This document contains no calculations or measurements, only machine-learned estimates of what each named method would give. Some random noise has been added.

For interstitial Nb next to interstitial Zn in diamond-cubic Ge (Fd-3m), the ML-HSE06 association energy for neutral defects (> 0 is attractive) is about 1.6 eV.
With the ML-HSE06 functional, the sequential binding energy (energy with which the preformed neutral cluster holds one further neutral interstitial) for a single tungsten interstitial attached to a vacancy whose nearest neighbours include one Te in diamond-cubic germanium (Fd-3m) works out to about 2.3 eV.
The short answer is that the ML-HSE06 interstitial detachment energy (cost of moving the added interstitial far from the cluster, all species neutral) for the dopant-decorated vacancy AlV in diamond-cubic Ge (Fd-3m) after capturing a single cobalt interstitial is about 2.6 eV.
Method: ML-HSE06; property: interstitial detachment energy (cost of moving the added interstitial far from the cluster, all species neutral); structure: α-germanium containing one fluorine atom in an interstitial position attached to the Te3V complex; value: 1.8 eV.
In ML-HSE06, the E_bind for neutral pair from neutral constituents (positive if bound) associated with Au on Si's site next to vanadium on Si's site in zinc-blende SiGe (F-43m, an ordered alloy) is 1.4 eV.
ML-HSE06 binding energy of the complex (isolated defects minus complex) for neutral pair from neutral constituents for the Ca<sub>Si</sub>-Se<sub>Ge</sub> associate in zinc-blende SiGe (ordered alloy): 2.80 eV.
Within ML-HSE06, the stepwise interstitial binding energy for the defect in Ge made by adding an extra chlorine atom between lattice sites to a cluster of three As substituted next to a vacancy (remark: all defects neutral) comes to about 2.4 eV.
If ML-HSE06 is used for Hf$_\text{i}$-H$_\text{i}$ in zinc-blende Si$_{0.5}$Ge$_{0.5}$ (alloy with ordered site occupancy), the resulting complex binding energy for neutral defects (> 0 is attractive) is about 1.4 eV.
ML-HSE06 | the complex formed by Ge-site Nb and interstitial Mn in zinc-blende Si$_{0.5}$Ge$_{0.5}$ (alloy in an ordered configuration) | binding energy E$_{b}$ (positive means attraction) for neutral pair from neutral constituents | about 1.3 eV
As for a complex of an O substitutional on Ge and a Pd substitutional on Ge in zincblende SiGe (an ordered alloy), the E_b (isolated defects minus complex) for neutral pair from neutral constituents with ML-HSE06 comes out at about 1.3 eV.
The ML-HSE06 number for the E_b for neutral pair from neutral constituents (energy released on pairing) of Br incorporated on the Si sublattice next to Cu incorporated on the Ge sublattice in zinc blende SiGe (ordered arrangement of the alloy atoms) is 2.65 eV.
The ML-HSE06 binding energy of the complex (> 0 is attractive) for neutral defects for Zn_{i}–Pt_{i} in zinc-blende Si0.5Ge0.5 (atomically ordered alloy) is 0.87 eV.
